| Crystal | Method | n-type Schottky barrier height [eV] |
|---|---|---|
| Li3PO4(110) (lithiophosphate type) with a Sb(0001) overlayer | ML-r2SCAN+rVV10 with HSE06 band edges | 5.3 |
| ZrO2(101) (tetragonal zirconia structure) with a Rh(001) overlayer | ML-r2SCAN+rVV10 with HSE06 band edges | 2.3 |
| Li2O(110) (antifluorite type) with an Ir(111) overlayer | ML-r2SCAN+rVV10 with HSE06 band edges | 4.1 |
| NaTaO3(010) (orthorhombic perovskite type) with a W(110) overlayer | ML-r2SCAN+rVV10 with HSE06 band edges | 0.1 |
| BeO(10−10) (wurtzite type) with a Ga(010) overlayer | ML-r2SCAN+rVV10 with HSE06 band edges | 5.3 |
| SiO2(110) (rutile structure) with a Co(0001) overlayer | ML-r2SCAN+rVV10 with HSE06 band edges | 3.7 |
| WO3(001) (monoclinic tungsten trioxide type) with an Au(111) overlayer | ML-r2SCAN+rVV10 with HSE06 band edges | 0.4 |
| Si3N4(0001) (β-silicon nitride structure) with a RuAl(110) overlayer | ML-r2SCAN+rVV10 with HSE06 band edges | 3.9 |
| LiGaO2(100) (β-NaFeO2 type) with a Co(0001) overlayer | ML-r2SCAN+rVV10 with HSE06 band edges | 1.7 |
| LaAlO3(10−10) (rhombohedral perovskite type) with a Bi(0001) overlayer | ML-r2SCAN+rVV10 with HSE06 band edges | 2.0 |
| MgSiN2(100) (β-NaFeO2 type) with a Rh(111) overlayer | ML-r2SCAN+rVV10 with HSE06 band edges | 3.5 |
| LaInO3(010) (orthorhombic perovskite type) with a Zn(0001) overlayer | ML-r2SCAN+rVV10 with HSE06 band edges | 1.5 |
| MgF2(100) (rutile type) with a Pt3Sn(111) overlayer | ML-r2SCAN+rVV10 with HSE06 band edges | 3.1 |
| Si2N2O(110) (sinoite type) with a W(110) overlayer | ML-r2SCAN+rVV10 with HSE06 band edges | 3.8 |
| Ag(111) on AlN(10−10) (wurtzite structure) | ML-r2SCAN+rVV10 with HSE06 band edges | 3.2 |
| Y2O3(110) (bixbyite type) with an Ir(111) overlayer | ML-r2SCAN+rVV10 with HSE06 band edges | 2.9 |
| In2O3(01−12) (corundum structure) with a Sn(100) overlayer | ML-r2SCAN+rVV10 with HSE06 band edges | -0.3 |
| Al2SiO5(101) (andalusite type) with a CuPd(110) overlayer | ML-r2SCAN+rVV10 with HSE06 band edges | 3.2 |
| Ir(001) on Ta2O5(110) (B-type pentoxide structure) | ML-r2SCAN+rVV10 with HSE06 band edges | 2.1 |
| MgO(110) (rock salt type) with a Pt3Sn(111) overlayer | ML-r2SCAN+rVV10 with HSE06 band edges | 3.5 |
| LiNbO3(11−20) (lithium niobate type) with an Ir(111) overlayer | ML-r2SCAN+rVV10 with HSE06 band edges | 1.4 |
| Li2SiO3(100) (lithium metasilicate type) with an Al(001) overlayer | ML-r2SCAN+rVV10 with HSE06 band edges | 2.7 |
| Au(111) on Na2O(111) (antifluorite structure) | ML-r2SCAN+rVV10 with HSE06 band edges | 2.6 |
| TiO2(001) (anatase structure) with a Co(0001) overlayer | ML-r2SCAN+rVV10 with HSE06 band edges | 0.3 |
| ZnTiO3(0001) (ilmenite type) with a Bi(0001) overlayer | ML-r2SCAN+rVV10 with HSE06 band edges | 2.3 |
| TiO2(101) (rutile structure) with a Pd(001) overlayer | ML-r2SCAN+rVV10 with HSE06 band edges | 0.8 |
| Ti-terminated PbTiO3(100) (tetragonal perovskite type) with an Y(0001) overlayer | ML-r2SCAN+rVV10 with HSE06 band edges | 0.2 |
| YAlO3(010) (orthorhombic perovskite type) with an Os(0001) overlayer | ML-r2SCAN+rVV10 with HSE06 band edges | 4.1 |
| LaAlO3(10−14) (rhombohedral perovskite type) with a La(001) overlayer | ML-r2SCAN+rVV10 with HSE06 band edges | 0.8 |
| Sr-terminated SrHfO3(010) (orthorhombic perovskite type) with a Ta(110) overlayer | ML-r2SCAN+rVV10 with HSE06 band edges | 1.2 |
| SrMoO4(112) (scheelite type) with a V(110) overlayer | ML-r2SCAN+rVV10 with HSE06 band edges | 0.7 |
| LiYF4(101) (scheelite type) with an Al(111) overlayer | ML-r2SCAN+rVV10 with HSE06 band edges | 3.2 |